Estimated by a model fitted to DFT

Within ML-r2SCAN+rVV10, a PrH<sub>2</sub>(111) [Fm-3m]/Au(111) [Fm-3m] stack is found to have a work of separation of 2.1 J m-2. a MoO<sub>2</sub>(101) [P4<sub>2</sub>/mnm]/ZrSi<sub>2</sub>(001) [Cmcm] stack was studied in ML-r2SCAN+rVV10, where its work of separation equals 2.35 J m-2. Within ML-r2SCAN+rVV10, a Mo<sub>2</sub>C(010) [Pbcn]/TaAs(001) [I4<sub>1</sub>md] stack is found to have a work of separation of 4.59 J m-2. a Mn<sub>5</sub>Ge<sub>3</sub>(10-10) [P6<sub>3</sub>/mcm]/LaZn(100) [Pm-3m] stack was studied in ML-r2SCAN+rVV10, where its work of separation equals 2.51 J m-2. a NiGe(001) [Pnma]/SiO<sub>2</sub>(110) [I-42d] stack was studied in ML-r2SCAN+rVV10 (remark: this method failed a lab check: work of separation), where its work of separation equals 1.26 J m-2. P42/mnm RuO2(100) on P-4m2 InGaSb2(100) [zincblende (110)] was studied in ML-r2SCAN+rVV10 (remark: this method failed a lab check: work of separation), where its work of separation equals 1.31 J m-2. a ThGe(100) [Fm-3m]/TaIr<sub>3</sub>(100) [Pm-3m] stack was studied in ML-r2SCAN+rVV10, where its work of separation equals 4.12 J m-2. Within ML-r2SCAN+rVV10, Pt(001)/TiAl-ended Ti<sub>3</sub>AlN(111) (antiperovskite structure) (remark: this method has passed no lab check, and failed one on pairs that react) is found to have a work of separation of 6.04 J m-2. I4/mmm In(101) on P4/nbm BaAl2Te4(100) was studied in ML-r2SCAN+rVV10 (remark: this method failed a lab check: work of separation), where its work of separation equals 0.26 J m-2. Within ML-r2SCAN+rVV10, a SrO<sub>2</sub>(001) [I4/mmm]/Zn<sub>2</sub>SnO<sub>4</sub>(010) [Imma] [spinel (110)] stack is found to have a work of separation of 0.89 J m-2. Within ML-r2SCAN+rVV10, a FeAl<sub>3</sub>Si<sub>2</sub>(100) [Pbcn]/Al(100) [Fm-3m] stack is found to have a work of separation of 2.06 J m-2. Fd-3m LaRh2(110) on Pnma Sb2S3(100) was studied in ML-r2SCAN+rVV10 (remark: this method failed a lab check: work of separation), where its work of separation equals 2.37 J m-2. a Rh(111) [Fm-3m]/K(110) [Im-3m] stack was studied in ML-r2SCAN+rVV10, where its work of separation equals 1.25 J m-2. Within ML-r2SCAN+rVV10, a HfSiS(001) [P4/nmm]/HfN(100) [Fm-3m] stack is found to have a work of separation of 1.45 J m-2. P2/c Lu2WO6(001) on P2/c InNbO4(010) was studied in ML-r2SCAN+rVV10, where its work of separation equals 1.8 J m-2. Within ML-r2SCAN+rVV10, a Hf(10-10) [P6<sub>3</sub>/mmc]/RbHoS<sub>2</sub>(10-14) [R-3m] stack (remark: this method failed a lab check: work of separation) is found to have a work of separation of 1.54 J m-2. a CaSnO<sub>3</sub>(01-12) [R-3]/SrP(10-10) [P-62m] stack was studied in ML-r2SCAN+rVV10, where its work of separation equals 1.32 J m-2. Within ML-r2SCAN+rVV10, a LaSe(100) [Fm-3m]/MgSe(100) [Fm-3m] stack (remark: this method failed a lab check: work of separation) is found to have a work of separation of 0.7 J m-2. Within ML-r2SCAN+rVV10, a SrF<sub>2</sub>(111) [Fm-3m]/SrGa<sub>2</sub>Te<sub>4</sub>(110) [Cccm] stack is found to have a work of separation of 0.27 J m-2. Within ML-r2SCAN+rVV10, a PdTe(0001) [P6<sub>3</sub>/mmc]/DyCl<sub>3</sub>(001) [Cmcm] stack (remark: this method failed a lab check: work of separation) is found to have a work of separation of 0.39 J m-2. Within ML-r2SCAN+rVV10, a NiAl(110) [Pm-3m]/LiPd(0001) [P-6m2] stack is found to have a work of separation of 3.01 J m-2. a Nb<sub>3</sub>Si<sub>2</sub>(110) [P4/mbm]/LaSn<sub>3</sub>(110) [Pm-3m] stack was studied in ML-r2SCAN+rVV10, where its work of separation equals 2.96 J m-2. Within ML-r2SCAN+rVV10, a GeTe(110) [Fm-3m]/SrO<sub>2</sub>(001) [I4/mmm] stack is found to have a work of separation of 0.37 J m-2. Within ML-r2SCAN+rVV10, P-3m1 TiTe2(0001) on Pnnm Ti2Se(110) is found to have a work of separation of 1.78 J m-2. a CsAu(100) [Pm-3m]/NiFe<sub>2</sub>O<sub>4</sub>(100) [Imma] [spinel (110)] stack was studied in ML-r2SCAN+rVV10, where its work of separation equals 1.06 J m-2. Within ML-r2SCAN+rVV10, Cmcm SrSn(010) on Pmmn TaNi3(100) is found to have a work of separation of 1.94 J m-2. Fd-3m ScNi2(110) on Fddd TiGe2(111) was studied in ML-r2SCAN+rVV10, where its work of separation equals 3.5 J m-2. Within ML-r2SCAN+rVV10, a NiSb(10-11) [P6<sub>3</sub>/mmc]/Zr<sub>3</sub>Te(101) [I-4] stack is found to have a work of separation of 3.02 J m-2. a La(0001) [P6<sub>3</sub>/mmc]/Ca(100) [Fm-3m] stack was studied in ML-r2SCAN+rVV10, where its work of separation equals 1.23 J m-2. a Ni<sub>3</sub>B(001) [Pnma]/ZrPtGe(001) [Pnma] stack was studied in ML-r2SCAN+rVV10, where its work of separation equals 3.9 J m-2. a Ba<sub>4</sub>Ta<sub>2</sub>O<sub>9</sub>(0001) [P6<sub>3</sub>/m]/HfS<sub>2</sub>(0001) [P-3m1] stack was studied in ML-r2SCAN+rVV10, where its work of separation equals 0.3 J m-2. Within ML-r2SCAN+rVV10, Pmmn CuTe(001) on Fm-3m Rh(111) is found to have a work of separation of 1.66 J m-2.